Estimates, from a fitted model

Columns: ML-estimated Vickers hardness H_V [GPa]; ML-estimated heat of formation [eV/atom]; ML-estimated volume per atom [Å³]; ML-estimated Debye temperature [K]; ML-estimated melting point T_m [K]
Zr₀.₃Mo₀.₇Ni₅ (F4̄3m): 4.54 -0.13 11.82 412 1587
Ti₄Si₃Hf: 14.0 -0.82 15.99 507 2429
Lu₂BeTe₄: 2.55 -1.17 29.4 179 1526
Fe₀.₁Co₀.₉B (Pnma): 15.9 -0.32 8.03 711 1710
HfTiNbCrC₄: 26.9 -0.72 10.66 702 2901
Zr₂.₅₇Ni₂Sn₀.₄₃: 8.9 -0.58 17.46 316 1674
Ti₀.₀₉₇₄Al₀.₉₂₂Ni₀.₈₇₆₆Ge₀.₁₀₄: 9.7 -0.57 12.97 513 1533
CuSPdPt: 2.15 -0.26 14.97 219 1148
LaZnO₃: 6.1 -2.74 12.39 400 1796
Pt₀.₁Ni₀.₉ (Fm3̄m): 1.47 -0.06 11.40 417 1719
Sc₄TaC₅: 17.7 -0.77 12.13 658 2854
Ag₀.₉₅Tl₀.₀₅FeSe₂: 1.05 -0.29 23.5 178 998
Ta₀.₉Nb₀.₁C (Fm3̄m): 19.2 -0.74 10.97 609 3922
LaMg₂Sb₂: 3.12 -0.84 29.7 262 1596
CoTeAs: 8.4 -0.31 18.08 390 1307
HfNbTiRuZr: 5.3 -0.33 18.54 279 1737
Tm₅Pt₂P₄: 5.8 -1.52 20.1 269 2105
Cu₀.₅₆V₀.₄₄C (Fm3̄m): 10.8 0.06 9.91 528 1600
MoO: 11.0 -1.40 11.21 489 1887
LuHfNb: 2.21 -0.07 22.9 200 1917
Rb₉TbTe₆PtSe₂: 0.92 -1.19 40.2 137 1087
NiC2: 19.0 0.33 8.27 635 1413
PrRh0.29Co0.71Pt3: 3.74 -0.70 16.99 239 1647
BaGa₆: 3.66 -0.32 22.0 290 862